crystal & method & remark & n-type Schottky barrier height [eV] \\
\hline
Cmcm TiSi2(001) on I4/mcm Ba3SiO5(001) & ML-r²SCAN+rVV10 with HSE06 band edges & this method failed a lab check & 2.78 \\
hexagonal HfB₂(112̄0)/monoclinic TiS₃(001) interface & ML-r²SCAN+rVV10 with HSE06 band edges & this method failed a lab check & 0.19 \\